Machine-learned estimates follow: all values approximate what the named method would give, and none is a calculation or measurement. Some random noise has been added.

Entry for the Fe (110)/Pt-ended PtCoO2 (0001) (delafossite type) interface with 0.25 ML of oxygen (remark: not checked against measurements): ML-estimated r2SCAN work of adhesion (energy per area to part the interface into relaxed surfaces, leaving the impurity where the energy is lower) = 3.7 J/m^2.
The relaxed film-substrate work of separation that ML-estimated r2SCAN+rVV10 assigns to the Au (001)/HfGeO4 (001) (scheelite type) interface with a sheet density of 8.5e14 carbon atoms per cm² (remark: this method failed a lab check: a work of adhesion's change between two substrates) is about 0.4 J/m^2.
Modelling Pt (111)/O-ended PtCoO2 (0001) (delafossite type) with sulfur at 0.86 monolayer coverage between film and substrate (remark: not checked against measurements) with ML-estimated r2SCAN, one finds that the work of separation after relaxation is about 0.13 J/m^2.
For the Ru (0001)-on-Nb2O5 (111) (B-type pentoxide type) interface carrying oxygen at a dose of 1.4e15 cm^-2 (remark: not checked against measurements), the ML-estimated r2SCAN work of separation is 0.11 J/m^2.
This section concerns W (110) on HfC (001) (rock salt type) with fluorine at a dose of 1.4e15 cm^-2 between them (remark: not checked against measurements), whose relaxed separation work in ML-estimated r2SCAN is 0.8 J/m^2.
For reference, the ML-estimated r2SCAN+rVV10 relaxed work of separation for Ta (110) deposited over 0.86 ML of hydrogen on HfC (001) (rock salt type) (remark: this method has passed no lab check, and failed one on pairs that react) is 2.06 J/m^2.
With exchange and correlation described by ML-estimated r2SCAN, the work of separation (relaxed, with the impurity staying on whichever surface gives the lower energy) for Pd (111) deposited over carbon at a coverage of 0.43 ML on HfO2 (101) (tetragonal zirconia structure) (remark: not checked against measurements) is 1.2 J/m^2.
As for an interface holding 1.3e15 atoms/cm² of boron between Ir (001) and VN (110) (rock salt type) (remark: this method has passed no lab check, and failed one on pairs that react), the relaxed work of adhesion with ML-estimated r2SCAN+rVV10 comes out at 4.0 J/m^2.
The ML-estimated r2SCAN result for the work of separation after relaxation of SrO-ended SrTiO3 (001) (cubic perovskite type) covered first with 4.9 atoms of oxygen per square nanometre and then with Mo (110) (remark: not checked against measurements) is about 0.84 J/m^2.
For the work of separation after relaxation for an interface holding 4.4 chlorine atoms per square nanometre between TiN (001) and Ta3N5 (110) (pseudobrookite type) (remark: this method failed its lab check), the ML-estimated r2SCAN+rVV10 value is 0.56 J/m^2.
Going by ML-estimated r2SCAN+rVV10, the interfacial work of separation for a film of Ni (111) on VN (110) (rock salt type) with 0.58 ML of hydrogen at the interface (remark: this method has passed no lab check, and failed one on pairs that react) should be about 2.20 J/m^2.
When the Bi (0001)-on-MoO2 (-101) (tugarinovite type) interface carrying 3.7 atoms of chlorine per square nanometre (remark: this method has passed no lab check, and failed one on pairs that react) is treated with ML-estimated r2SCAN+rVV10, the work of adhesion (energy per area to part the interface into relaxed surfaces, leaving the impurity where the energy is lower) is about 0.4 J/m^2.
We report the ML-estimated r2SCAN interfacial work of separation (both surfaces relaxed, impurity retained by the one that binds it more strongly) for Pt (001) on SrHfO3 (001) (orthorhombic perovskite type) with 9.6e14 oxygen atoms per square centimetre trapped beneath the film (remark: not checked against measurements) as 0.7 J/m^2.
Evaluating the interfacial work of separation (both surfaces relaxed, impurity retained by the one that binds it more strongly) for Zn (0001) on AlF3 (11-20) (rhombohedral trifluoride type) with a sheet density of 5.1e14 chlorine atoms per cm² where the two meet (remark: this method failed a lab check: a work of adhesion's change between two substrates) with ML-estimated r2SCAN+rVV10 gives about 0.36 J/m^2.
The short answer is that the ML-estimated r2SCAN+rVV10 relaxed separation work (lower of the values for leaving the impurity on the film or on the substrate) for Co (0001) on CaF2 (111) (fluorite type) with 3.9e14 manganese atoms per square centimetre where the two meet (remark: this method failed a lab check: a work of adhesion's change between two substrates) is 0.67 J/m^2.
For the Ag (001)/Si-ended V3Si (111) (A15 type) stack with 9.7 atoms of chromium per square nanometre between the layers (remark: not checked against measurements), the relaxed separation work (lower of the values for leaving the impurity on the film or on the substrate) expected from ML-estimated r2SCAN is 2.2 J/m^2.
Checked the ML-estimated r2SCAN+rVV10 work of separation (relaxed, with the impurity staying on whichever surface gives the lower energy) for Fe (110) on B-ended TiB2 (0001) (aluminium diboride type) with 12.6 fluorine atoms per square nanometre between them (remark: this method has passed no lab check, and failed one on pairs that react) and got 1.0 J/m^2.
The ML-estimated r2SCAN number for the interfacial work of separation of the CuPd (110)/PtCoO2 (01-12) (delafossite type) interface after the addition of 1.2e15 oxygen atoms per square centimetre (remark: not checked against measurements) is 1.3 J/m^2.
